| Formula | Symmetry | Method | E_f [eV atom⁻¹] |
|---|---|---|---|
| monoclinic K4TiGeF12 | Pm, no. 6 | ML-r²SCAN+rVV10 | -3.28 |